Rough figures, taken from calculations and perturbed at random.

For interstitial Co (Co_i) diffusion in diamond-cubic silicon (#227, net charge 0, unpaired electrons: 1), the approximate r²SCAN migration barrier (in all three dimensions) is about 0.56 eV.
Entry for the P–vacancy pair moving on the As sublattice in zinc blende boron arsenide (#216, singly positive) (remark: r2SCAN's barrier changed by +0.53 eV from the smaller supercell to the larger, so it may not be converged in the cell's size; The final single points moved r2SCAN's barrier by -0.16 eV, so it depends on the k-points, or on which electronic state a run finds; In r2SCAN the search met a form with two or more host atoms on other elements' sites, 4.3 eV under the path's top; In r2SCAN a state with 2 unpaired electrons is lower at the lowest form or the saddle, and no path was calculated in it): approximate HSE migration barrier (in all three dimensions) = 5.9 eV.
Q: What is the approximate HSE transition level above valence band (-1/-2) for the complex formed by N substituting for O and Ag substituting for Zn in zincite (zinc oxide) (remark: at or just beyond a band edge in HSE06)? A: 1.7 eV.
We report the approximate r²SCAN upper bound on the migration barrier (within the (0 1 0) plane) for Co migration by the interstitial mechanism in HfZrO4 (Pc, ordered ferroelectric, charge +3) (remark: At the highest saddle the closed shell isn't the lowest electronic state; If the spin changes on the way, to 2 unpaired electrons, the barrier in r2SCAN in the smaller cell could be as low as 3.18 eV; If the spin changes on the way, to 4 unpaired electrons, the barrier in r2SCAN could be as low as 2.86 eV; If the spin changes on the way, to 4 unpaired electrons, the barrier in HSE06 could be as low as 2.88 eV) as 3.96 eV.
